Approximate values: calculated results with some random noise added.

For the nitrogen-vacancy pair (N_O–V_O) in hafnium zirconate (Pc, ordered arrangement of the alloy atoms) (remark: N_O–v_O(+5) may not be converged; a level of N_O–v_O may be missing), the approximate HSE06 metastable (5+/4+) thermodynamic transition level below the conduction band edge is 3.97 eV.
Within the approximate HSE06 approximation, the metastable (2+/+) thermodynamic transition level below the conduction band edge for B on Ga's site next to C on N's site in wurtzite GaN (P63mc) takes the value 2.43 eV.
Based on approximate HSE06, the band offset CBM(GaAs) − CBM(Ge) for the interface of GaAs on Ge(001) is estimated at about -0.1 eV.
The entry for F as an interstitial at the interface of AlN on GaN(0001) (2.85×10¹⁴ per cm²) records the approximate r²SCAN interface segregation energy with respect to a bulk-like site in GaN as about -0.49 eV.
